crystal  symmetry  method  magnon bandwidth [meV]
monoclinic AgCu₄(PO₄)₃  C2/c  ML-r2SCAN+U  24.6